ML-r²SCAN+rVV10 gives C13H12IGaO2 (space group P-1) a formation energy of -0.16 eV/atom. ML-DD-RSH-CAM gives Mn replacing Mg in MgPaO4·H2O (space group P-1) (remark: further charges may be stable) a transition level above valence band (0/-1) of 5.82 eV. ML-DFT (r2SCAN) gives the (100) surface of V3Ni4Te4 (space group Pm) an adsorption energy of H by r2SCAN of -0.20 eV. ML-r²SCAN+U gives the (14-50) surface of Ca2BiSbO6 (space group R-3) (from the bulk band edges) an ionization energy of 5.32 eV. ML-r²SCAN+U gives MnV2TeO7 (space group P-1) (remark: without LO-TO splitting) a highest zone-center phonon frequency of 894 cm-1. ML-r²SCAN+rVV10 gives AuSbSe3 (space group P4/mnc) an estimated band gap of 0.00 eV. ML-RPBE gives the (100) surface of Mo3Bi (space group Pmma) an adsorption energy of O by RPBE of -0.01 eV. ML-hybrid DFT (HSE06) gives LaNbO3(PdO3) (space group P63) an electronic permittivity of 5.17. an ML model of a dielectric-dependent hybrid + spin-orbit coupling predicts that a lanthanum scandate/lead metastannate heterostructure, strained to LaGa0.75Sc0.25O3 (001) (remark: this method failed a lab check) has an electron barrier from the first layer into the second of -2.57 eV. ML-DFT (r2SCAN) predicts that GdCa22O34 (space group P-1) has a hole mass of 8.7 m_e. ML-DFT (r2SCAN) predicts that Y6Sc12Al2SeS29 (space group P4/n) has a static dielectric constant of 20.1. ML-r²SCAN with HSE06's shift predicts that amorphous Sb10Ti50S40 (remark: a learned potential made the glass; this method failed a lab check) has an estimated Tauc gap of 2.43 eV. ML-TASK predicts that SnSeTe (space group Cm) has an estimated band gap of 0.56 eV. ML-r²SCAN+rVV10 predicts that TiTcFeSb (space group F-43m) has an estimated band gap of 0.31 eV. ML-hybrid DFT (HSE06) predicts that Ba16Hf7WO32 (space group P4/mmm) has an estimated band gap of 1.23 eV. ML-DFT (r2SCAN) predicts that MgAg2In3 (space group P-4m2) has a phonon-limited resistivity at 300 K of 8.3 μΩ cm. ML-DFT (r2SCAN) gives a (001)-oriented surface of CaTa7Ti7C8 (space group I4/mmm) a surface energy of 0.75 J/m2. ML-HSE06 + spin-orbit coupling gives Al0.8125Ga0.1875N/In0.0625Al0.875Ga0.0625N on ZnO(0001) (remark: this method failed a lab check) a hole barrier from the first layer into the second of 0.07 eV. ML-r²SCAN and PBEsol+U predicts that Y3NiAlS7 (space group P63) has a static dielectric constant of 15.9. ML-HSE06 + spin-orbit coupling gives an In0.375Ga0.625As/AlAs0.25Sb0.75 heterostructure, strained to InP0.9375Sb0.0625 (001) (remark: this method failed a lab check) an electron barrier from the first layer into the second of 0.95 eV. ML-DFT (r2SCAN) gives the copper disulfide/SiGe(100) interface an interface energy of -0.22 J/m². ML-DFT (PBEsol) gives a (10-17)-oriented surface of KZr3Se2N2 (space group R-3m) a surface energy of 0.79 J/m2. ML-DFT (r2SCAN) gives largely disordered iron monoaluminide on a-HfO2 (remark: a learned potential made the glass; this method failed a lab check) an effective work function of 3.66 eV. an ML model of a dielectric-dependent hybrid + spin-orbit coupling predicts that a La0.5Y0.5Al0.75Lu0.25O3/strontium titanate heterostructure, strained to AgSbO3 (001) (remark: this method failed a lab check) has a hole barrier from the first layer into the second of -0.12 eV. ML-DFT (r2SCAN) gives Na3Ca3AlP4 (space group P63mc) a shear modulus of 26.4 GPa. ML-r²SCAN+U predicts that GdMnTeO6 (space group C2/c) (at 300 K) has an isotopically pure lattice thermal conductivity of 6.7 W/(m K). ML-DFT (r2SCAN) predicts that La4Au3Ge (space group Pmm2) has a bulk modulus of 67 GPa. ML-HSE06 + spin-orbit coupling predicts that an indium arsenide/AlAs0.4375Sb0.5625 heterostructure, strained to InP (110) (remark: this method failed a lab check) has an electron barrier from the first layer into the second of 0.93 eV. ML-DFT (r2SCAN) predicts that crystalline Nb3HfC4 on amorphous Al2O3 with 4.5 O/nm² between them (remark: a learned potential made the glass; this method failed a lab check) has an effective work function of 4.06 eV. ML-r²SCAN+rVV10 predicts that Fm-3m KI(110) on P-6m2 NbN(10-11), fit 2 (remark: this method failed a lab check) has a work of separation of 0.91 J/m². ML-r²SCAN with HSE06 band edges gives the scandium/zinc oxide (0001) interface (remark: this method failed a lab check) an electron barrier of 0.10 eV. ML-DFT (r2SCAN) predicts that NbSbH2O6 (space group P21/m) has a mean lattice thermal conductivity with one isotope of each element at 300 K by the Boltzmann equation in r2SCAN of 6.8 W/(m K).